Surrogate-model predictions

In2O3 (Ia-3), Mn migration by the interstitial mechanism, bixbyite, charge +1 / ML-estimated r²SCAN / migration barrier: 0.92 eV
corundum (Al2O3), Be at an interstitial site adjacent to Al-site Sn / ML-HSE / complex binding energy for n-type limit, E_F = E_c (energy released on pairing): 1.06 eV